ML-DFT (r2SCAN) gives U5BiIn (P4/mmm) a real part of the dielectric constant at a wavelength of 633 nm of -4.4.

ML-r²SCAN+rVV10 gives BaBi13Ni4PdSr (Cmmm, No. 65) a real part of the dielectric constant at a wavelength of 633 nm of -7.9.

ML-DFT (r2SCAN) gives BaMg2Ag2Sn2 (R-3m) a real part of the dielectric constant at a wavelength of 633 nm of 11.0.

ML-DFT (r2SCAN) gives DyPd2Sc2 (I4/mmm, No. 139) a real part of the dielectric constant at a wavelength of 633 nm of -5.4.

ML-DFT (r2SCAN) predicts that ReCoNi2 (I4/mmm) has a real part of the dielectric constant at a wavelength of 633 nm of 5.3.

ML-DFT (r2SCAN) gives Au2InLi (Fm-3m, No. 225) a real part of the dielectric constant at a wavelength of 633 nm of -19.0.

ML-DFT (r2SCAN) predicts that Ga5La2Sn (Amm2, No. 38) has a real part of the dielectric constant at a wavelength of 633 nm of -9.2.

ML-DFT (r2SCAN) predicts that As4MoTi3 (P-3m1, No. 164) has a real part of the dielectric constant at a wavelength of 633 nm of 1.2.

ML-DFT (r2SCAN) gives AuNi3Si2 (P4mm, No. 99) a real part of the dielectric constant at a wavelength of 633 nm of -1.1.

ML-DFT (r2SCAN) gives InLi2Ti (Fm-3m, No. 225) a real part of the dielectric constant at a wavelength of 633 nm of -1.2.

ML-DFT (r2SCAN) predicts that B4Cr3Mo2 (R3, No. 146) has a real part of the dielectric constant at a wavelength of 633 nm of -0.8.

ML-DFT (r2SCAN) gives Cu3HfTi3 (P3m1, No. 156) a real part of the dielectric constant at a wavelength of 633 nm of -2.4.